Mn12In3GaFeC2N3 (P-1) was studied in ML-r²SCAN, where its transport spin polarisation equals 14 %.
Within ML-r²SCAN, intermetallic Y5V8Co5Ni12 (#119) is found to have a transport spin polarisation of 4 %.
Within ML-r²SCAN, samarium ruthenium arsenide (Sm2RuAs2) (#12) (remark: 4f moments left out) is found to have a transport spin polarisation of 6 %.
Within ML-r2SCAN+rVV10, K3ZrCr15SiSe25 (#12) is found to have a transport spin polarisation of 96 %.
ScFeCoSi2 (I-4m2) was studied in ML-r²SCAN, where its transport spin polarisation equals 15 %.
NpSn13 (Fm-3c) was studied in ML-r²SCAN, where its transport spin polarisation equals -10 %.
Within ML-r²SCAN, Mn3IrPdPt3 (I4/mmm) is found to have a transport spin polarisation of 14 %.
Y3NiCu2 (P4/mmm) was studied in ML-r²SCAN, where its transport spin polarisation equals 2 %.
intermetallic CrHfAl2 (#5) was studied in ML-r²SCAN, where its transport spin polarisation equals 3 %.
Within ML-r²SCAN, intermetallic Mg4Cu3Au (#123) is found to have a transport spin polarisation of 24 %.
intermetallic Ag12CuGa3 (#47) was studied in ML-r²SCAN, where its transport spin polarisation equals 20 %.
intermetallic ZrNb3Ru4 (#47) was studied in ML-r²SCAN, where its transport spin polarisation equals 8 %.
Within ML-r²SCAN, intermetallic VIrRhZn (#99) is found to have a transport spin polarisation of 12 %.
Within ML-r²SCAN, intermetallic Th9Mn3Pt4Rh (#11) is found to have a transport spin polarisation of 2 %.
Within ML-r²SCAN, intermetallic Cu4Ni2PdIn (#166) is found to have a transport spin polarisation of 30 %.
Within ML-r²SCAN, Y2CoSi2 (C2/m) is found to have a transport spin polarisation of 31 %.
Li2Mn5Ni6H9Rh2 (#156) was studied in ML-r²SCAN, where its transport spin polarisation equals 35 %.
Within ML-r²SCAN, intermetallic Mn5Cu10Ni9 (#119) is found to have a transport spin polarisation of 68 %.
Within ML-r²SCAN, nickel tin selenide (NiSnSe3) (#148) is found to have a transport spin polarisation of 57 %.
Within ML-r²SCAN, intermetallic La2Ni2Co (#123) is found to have a transport spin polarisation of 13 %.
copper germanide (Cu3Ge2) (#127) was studied in ML-r²SCAN, where its transport spin polarisation equals 19 %.
Within ML-r²SCAN, Pd5IrAu2 (Pmma) is found to have a transport spin polarisation of 15 %.
Hf2AlFe2Cu7Ge2 (P63mc) was studied in ML-r²SCAN, where its transport spin polarisation equals 23 %.
Within ML-r²SCAN, BaIrSnGe2 (I4mm) is found to have a transport spin polarisation of 11 %.